Machine-learning estimates, not calculations

When the orthorhombic Pd3Te2(010)/tetragonal Hf2Ge(112) interface is calculated with ML-estimated r2SCAN+rVV10, the interface separation energy is 3.39 J/m².